- Be$_{2}$Fe/InAlAs$_{2}$(110) interface: ML-r2SCAN with HSE06 band edges (remark: this method failed a lab check) φ$_{Bn}$ 0.30 eV
- Ti$_{5}$Sn$_{3}$/Ga$_{2}$AsSb(001) interface: ML-r2SCAN with HSE06 band edges (remark: this method failed a lab check) φ$_{Bn}$ 0.13 eV
- OsO$_{2}$/Si(100) interface: ML-r2SCAN with HSE06 band edges (remark: this method failed a lab check) φ$_{Bn}$ 0.49 eV
- HfMo$_{2}$/Ga$_{2}$AsSb(001) interface: ML-r2SCAN with HSE06 band edges (remark: this method failed a lab check) φ$_{Bn}$ 0.06 eV
- Hf5Sn3 on diamond(001): ML-r2SCAN with HSE06 band edges (remark: this method failed a lab check) φ$_{Bn}$ 3.90 eV
- Ta$_{2}$B/AlP(001) interface: ML-r2SCAN with HSE06 band edges (remark: this method failed a lab check) φ$_{Bn}$ 0.57 eV
- YPt$_{3}$/c-BN(001) interface: ML-r2SCAN with HSE06 band edges (remark: this method failed a lab check) φ$_{Bn}$ 3.89 eV
- LaTe/O-terminated diamond(100) interface: ML-r2SCAN with HSE06 band edges (remark: this method failed a lab check) φ$_{Bn}$ 3.40 eV